Approximate values: calculated results with some random noise added.

The E_b(sol–vac) (attraction positive) that approximate r2SCAN assigns to vacancy-assisted diffusion of substitutional Mn on Ru sites in Ru (P63/mmc, hexagonal, hcp) is 0.1 eV.
At the approximate r2SCAN level, the E_b(sol–vac) (attraction positive) for vacancy-assisted diffusion of substitutional Co on Cu sites in Cu (Fm-3m, cubic, fcc) is 0.00 eV.
We report the approximate r2SCAN E_b(sol–vac) (attraction positive) for vacancy-assisted diffusion of substitutional Al on Ni sites in Ni (Fm-3m, cubic, fcc) as 0.1 eV.
In the approximate r2SCAN description of vacancy-assisted diffusion of substitutional Ge on Au sites in Au (Fm-3m, cubic, fcc), the E_b(sol–vac) (attraction positive) is about 0.17 eV.
Entry for vacancy-assisted diffusion of substitutional Mo on W sites in W (Im-3m, cubic, bcc): approximate r2SCAN E_b(sol–vac) (attraction positive) = 0.1 eV.
We report the approximate r2SCAN E_b(sol–vac) (attraction positive) for vacancy-assisted diffusion of substitutional Ag on Cu sites in Cu (Fm-3m, cubic, fcc) as 0.17 eV.
Approximate r2SCAN puts the E_b(sol–vac) (attraction positive) for Mg migration by the vacancy mechanism in Rh (Fm-3m, fcc, on Rh's site, paired with a vacancy of Rh) at about -0.02 eV.
For the E_b(sol–vac) (attraction positive) of Pt migration by the vacancy mechanism in Ru (P63/mmc, hcp, on Ru's site, paired with a vacancy of Ru), approximate r2SCAN yields 0.29 eV.
Within the approximate r2SCAN approximation, the E_b(sol–vac) (attraction positive) for vacancy-assisted diffusion of substitutional Ag on Pt sites in Pt (Fm-3m, cubic, fcc) takes the value about -0.06 eV.
Note that the approximate r2SCAN E_b(sol–vac) (attraction positive) for Zr migration by the vacancy mechanism in Ag (Fm-3m, fcc, on Ag's site, paired with a vacancy of Ag) is -0.04 eV.
Method: approximate r2SCAN; property: E_b(sol–vac) (attraction positive); structure: Si migration by the vacancy mechanism in Nb (Im-3m, bcc, on Nb's site, paired with a vacancy of Nb); value: 0.5 eV.
For vacancy-assisted diffusion of substitutional Ru on Ir sites in Ir (Fm-3m, cubic, fcc), we find the approximate r2SCAN E_b(sol–vac) (attraction positive) to be about -0.06 eV.
